According to ML-DFT-HSE06, a H_i center in PtGeSb (Pbca, no. 61) (remark: further charges may be stable) has a (0/+) defect level above the top of the valence band of 0.21 eV. According to ML-r2SCAN+U, FeAlSr3O6 (R-3c, no. 167) has a bulk modulus K of 130 GPa. At the ML-r2SCAN+rVV10 with HSE06 band edges level, single-layer PdSe2 supported on ZrTe2 (remark: this method failed a lab check) shows an electron barrier height of 1.29 eV. At the ML-r2SCAN+rVV10 level, the (213) ZrAgNaSe3 surface (P21/m, no. 11) (from the bulk band edges) shows an ionization energy of 4.44 eV. According to ML-DFT-r2SCAN, the Pd_K–K_Pd double antisite in Pd9Zr3K2P7 (P-6, no. 174) (charge: 0) has an E_f (close antisite pair) of 2.49 eV. According to ML-DFT-r2SCAN, Fe–B–P amorphous alloy (70 at.% Fe, 22 at.% B and 8 at.% P) (remark: a learned potential made the glass) has a mass density of 7.05 g/cm^3. At the ML-DFT-HSE06 level, AlRbCl4 (Pnma, no. 62) shows a predicted bandgap energy of 6.88 eV. According to ML-r2SCAN+rVV10, Na36PdS17Se18 (P3m1, no. 156) has a bulk modulus K of 30.7 GPa. At the ML-r2SCAN and HSE06 level, CaCuSb2O7 (Pmm2) shows an optical permittivity ε_opt of 3.85. At the ML-r2SCAN+rVV10 level, the (110) surface of HfNi4P4 (P4/mmm) shows an electron work function of 4.69 eV. At the ML-r2SCAN+U level, NiCo3V3La4O19 (P-1, no. 2) (calculated at 300 K) shows a lattice thermal conductivity κ_pure of isotopically pure material of 3.4 W/(m·K). According to ML-DFT-r2SCAN, Pd3AgCo5Tl3La6 (I-4m2, no. 119) has a predicted bandgap energy of 0.00 eV.